Estimates from a network trained on simulations for real and hypothetical materials (not simulated directly).

* Y(OH)2I (space group P21/m): ML-r²SCAN+U F_vib(50 K) 132.4 meV atom⁻¹
* Mg12Be2HgSe15 (space group R3m): ML-r²SCAN+rVV10 F_vib(50 K) 36.6 meV atom⁻¹
* monoclinic ZnMnF₄ (space group C2/m): ML-r²SCAN+U F_vib(50 K) 45.5 meV atom⁻¹
* trigonal MgCa₂Se₃ (space group P3̄m1): ML-r²SCAN+rVV10 F_vib(50 K) 29.0 meV atom⁻¹
* rhombohedral Zr₃HfAu₄ (space group R3̄m): ML-DFT (r2SCAN) F_vib(50 K) 17.6 meV atom⁻¹
* monoclinic K₃BaCu₇S₆ (space group C2/m): ML-DFT (r2SCAN) F_vib(50 K) 28.9 meV atom⁻¹
* hexagonal Li₃TlTeO₅ (space group P6₃mc): ML-DFT (r2SCAN) F_vib(50 K) 65.9 meV atom⁻¹
* NiSc2S4 (space group I-42m): ML-DFT (r2SCAN) F_vib(50 K) 40.7 meV atom⁻¹
* orthorhombic NaTlBr₄ (space group Pnna): ML-r²SCAN+rVV10 F_vib(50 K) 15.0 meV atom⁻¹
* monoclinic Ca(NH₂)₂ (space group P2₁/c): ML-DFT (r2SCAN) F_vib(50 K) 191.3 meV atom⁻¹
* tetragonal Ga₂SiTe (space group I4̄2d): ML-DFT (r2SCAN) F_vib(50 K) 33.9 meV atom⁻¹
* Cd3Ru2PtRh6O18 (space group P1): ML-DFT (r2SCAN) F_vib(50 K) 69.5 meV atom⁻¹
* hexagonal Ca₃C₃Te (space group P6̄m2): ML-DFT (r2SCAN) F_vib(50 K) 64.0 meV atom⁻¹
* tetragonal PrNd₃Ga₄Bi₈ (space group I4̄m2): ML-r²SCAN+rVV10 F_vib(50 K) 15.4 meV atom⁻¹
* ScAlBi2S2O4 (space group P21/c): ML-DFT (r2SCAN) F_vib(50 K) 54.4 meV atom⁻¹
* triclinic Hg₈Cd₇TaTe₈S₈ (space group P1): ML-r²SCAN+rVV10 F_vib(50 K) 20.1 meV atom⁻¹
* monoclinic Ca₂HfSnN₄ (space group P2/m): ML-DFT (r2SCAN) F_vib(50 K) 60.6 meV atom⁻¹
* monoclinic Cd₂FeTaO₆ (space group P2₁/c): ML-r²SCAN+U F_vib(50 K) 57.8 meV atom⁻¹
* cubic Sm₃TiO (space group Pm3̄m): ML-DFT (r2SCAN) F_vib(50 K) 27.8 meV atom⁻¹
* monoclinic Ta₃Ti₃Si₂Bi₄Sb₂Rh₈ (space group Cc): ML-DFT (r2SCAN) F_vib(50 K) 31.0 meV atom⁻¹
* LiAg6Ru4AuS12 (space group P3m1): ML-DFT (r2SCAN) F_vib(50 K) 38.7 meV atom⁻¹
* MnTiSe4 (space group P2/m): ML-r²SCAN+rVV10 F_vib(50 K) 29.0 meV atom⁻¹
* triclinic NbMn₃O₈ (space group P1): ML-r²SCAN+U F_vib(50 K) 74.1 meV atom⁻¹
* monoclinic Nd₄Se₃I₆ (space group C2/c): ML-r²SCAN+rVV10 F_vib(50 K) 16.4 meV atom⁻¹
* orthorhombic Sb₂SeSI₂ (space group C222₁): ML-r²SCAN+rVV10 F_vib(50 K) 19.4 meV atom⁻¹
* cubic NaBa₄Sb₃O₁₂ (space group Im3̄m): ML-DFT (r2SCAN) F_vib(50 K) 55.5 meV atom⁻¹
* monoclinic MnSnTeS (space group C2/m): ML-r²SCAN+rVV10 F_vib(50 K) 23.5 meV atom⁻¹
* orthorhombic YNi₂Si₂ (space group Cmcm): ML-DFT (r2SCAN) F_vib(50 K) 42.9 meV atom⁻¹
* hexagonal Mg₄RhPdSi₂ (space group P6̄m2): ML-DFT (r2SCAN) F_vib(50 K) 41.3 meV atom⁻¹
* orthorhombic CdLaSb (space group Pnma): ML-r²SCAN+rVV10 F_vib(50 K) 16.2 meV atom⁻¹
* orthorhombic SrLaCuH₂S (space group Cmcm): ML-r²SCAN+rVV10 F_vib(50 K) 67.8 meV atom⁻¹
* rhombohedral CaLa₈ZrW₇O₁₄ (space group R3): ML-DFT (r2SCAN) F_vib(50 K) 45.6 meV atom⁻¹